Properties predicted by machine learning for possibly hypothetical materials (not calculations)

With ML-DFT (r2SCAN), we obtain for the Sc-Nb-Ni compound ScNbNi6 (Immm) a plasma frequency of 2.88 eV.
Calculations on Ti2Ir2Cu2AgAl (P-4m2) with ML-DFT (r2SCAN) yield a predicted band gap of 0.00 eV.
Calculations on the Ce-Y-Ti compound Ce6YTi (P4/mmm) with ML-DFT (r2SCAN) yield a bulk modulus of 37.7 GPa.
Calculations on Pbca ZnAs(010) on Amm2 BaTiO3(010), fit 2 with ML-r²SCAN+rVV10 (remark: this method failed a lab check) yield a work of separation of 0.87 J/m².
Calculations on amorphous (Nb2O5)0.802(PbO)0.198 with ML-r²SCAN+rVV10 (remark: a learned potential made the glass) yield a Young's modulus of 58 GPa.
Calculations on a (001) slab of Ru2O3Cl2 (P-1) with ML-r²SCAN+D4 yield an ionization potential of 6.45 eV.
Calculations on the (100) surface of Ca2AlGe (Amm2) with ML-RPBE yield an adsorption energy of C by RPBE of 2.57 eV.
With ML-DFT (r2SCAN), we obtain for a neutral oxygen vacancy in PtAl2O4 (platinum aluminum oxide) (Fd-3m) (O-rich) a formation energy of 4.02 eV.
With ML-HSE06 with spin–orbit coupling, we obtain for the In0.3125Ga0.6875As0.75Sb0.25/In0.25Al0.75As heterojunction, pseudomorphic on GaP0.5Sb0.5(001) (remark: this method failed a lab check) a hole barrier from the first layer into the second of 0.77 eV.
With ML-r²SCAN+rVV10, we obtain for elpasolite Cs2NaLaI6 a formation energy of -1.72 eV per atom.
With ML-r²SCAN with hybrid band edges, we obtain for an a-Ge0.6Si0.4O2/indium arsenide stack (remark: a learned potential made the glass; this method failed a lab check) an electron barrier of 3.25 eV.
Calculations on the (211) surface of Y3Ga2 (P4/mbm) with ML-RPBE yield an adsorption energy of O by RPBE of -3.28 eV.
With ML-DFT (r2SCAN), we obtain for the Ba-Sc-Ag compound BaScAg4 (Immm) a plasma frequency of 3.81 eV.
With ML-DFT (r2SCAN), we obtain for the (001) surface of Hf2Ti2Zn9Ag2 (I-42m) a work function of 4.06 eV.
Calculations on Ca4Sb6N12S (I-43m) with ML-DFT (r2SCAN) yield a static dielectric constant of 11.7.
With ML-DFT (r2SCAN), we obtain for LaGa28Al3O48 (P1) a formation energy of -2.24 eV per atom.